Surrogate-model predictions

ThIr5(10-10) (P6/mmm)/Cu3Sn(021) (Pmmn) by surrogate r2SCAN+rVV10 => W_sep 3.59 J/m2
Pt3Sn(111) on top of CaWO4(001) (scheelite structure) by surrogate r2SCAN+rVV10 (remark: this method failed a lab check: a work of adhesion's change between two substrates) => W_sep 0.49 J/m2